Estimates, from a fitted model

For each compound: ML-estimated Debye temperature [kelvin]; ML-estimated formation enthalpy [eV/atom]
MnNi12, 450 -0.06
PdC3, 390 0.39
MnLaGe3, 270 -0.55
HfW, 270 -0.06
GdGeSb, 260 -0.83
Zr3Mn2Ge4, 400 -0.72
BTeBr5, 120 -0.46
NaZrSiPd, 300 -0.63
Ni2ScSb, 330 -0.69
Sc2Te3S10, 220 -0.70
Re7Ta0.05B2.95, 410 -0.23
CuYSb2, 220 -0.71
Ce3Ge4Co3, 290 -0.70
Mn2Sr, 240 0.09
NdSi2Ag0.6Co1.4, 400 -0.64
Mn3Tb2Ge5, 330 -0.55
Os2Eu, 210 -0.10
Mo8Ga34.85Ge6.15, 290 -0.15
LiBr2Pt, 140 -0.96
LaSr0.92Ba0.08NiO4, 390 -2.70
GeIrSn, 240 -0.32
La0.49Ho0.51, 160 -0.05
Pb6In6S17, 210 -0.60
Zr0.03Hf0.97CoSb, 340 -0.73
Ga8Cu4Tm, 350 -0.27
LaGa4Si2Pd, 320 -0.54
NiCs2S15, 170 -0.37
Mo2Fe10Nd, 360 0.00
RbNa2SbS4, 200 -0.98
Sr3Al2Ge3O12, 570 -2.90
Ge1.7352Ga0.1928Sb1.82Te4.64Pb0.613, 180 -0.21
FeGaTm, 290 -0.46